| crystal | functional | remark | estimated Tauc gap [eV] |
|---|---|---|---|
| amorphous Ge₀.₅₂Zr₀.₃₆Hf₀.₁₂O₂ | ML-r2SCAN with HSE06's shift | a learned potential made the glass; this method failed a lab check | 5.14 |